# A fitted model's guesses for known or invented materials (not first-principles results)

At the ML-r2SCAN+D4 level, the (001) surface of Fe2AsTe3 (space group Pm, monoclinic) shows a work function Φ of 4.75 eV.